According to ML-r²SCAN+rVV10 with HSE06 band edges, a missing Ge atom (v_Ge) in Ba₃La₂GeS₄ (Cm, No. 8) (under the most favorable growth conditions for the defect) (remark: further charges may be stable) has a formation energy with the Fermi level at midgap of -0.03 eV.